Estimates, from a fitted model

For each compound: ML-estimated Debye θ [K]; ML-estimated incompressibility [GPa]; ML-estimated heat of formation [eV/atom]; ML-estimated volume per atom [Å³]
Zr2.26Ni2Sn0.74, 340, 144, -0.60, 17.30
ScAsPt (F-43m), 290, 144, -1.2, 18.10
Sc4Sb3Te, 280, 63, -1.2, 25.2
Al85Sn15 (Im-3m), 330, 71, 0.01, 18.31
Sr2MnNi3Sb4, 210, 57, -0.60, 21.7
ErSi2, 330, 97, -0.56, 17.62
NiSiAg2 (Fm-3m), 270, 129, -0.06, 14.30
Ho3Fe5O12, 500, 163, -2.6, 11.79
SiP3, 450, 65, -0.18, 16.79
NbGaPd2, 200, 165, -0.50, 15.22
PrRu2Zn20, 320, 100, -0.20, 15.45
Ga2Ni0.5Fe0.5, 350, 119, -0.25, 14.43
La2NiS4, 290, 71, -1.9, 21.4
WSe0.8S1.2, 240, 56, -0.8, 18.73
Sr2NiTe0.02Mo0.98O6, 430, 146, -2.5, 12.14
MgNb3, 250, 134, 0.03, 18.58
NaAu4Al2, 190, 100, -0.41, 18.00
DyCo2Cu9, 330, 132, -0.05, 13.02
Sn5PbSb, 160, 43.7, -0.04, 28.9
K10H14O5, 310, 16.3, -0.9, 16.60
Ti2AlC0.67N0.33, 710, 151, -0.9, 13.55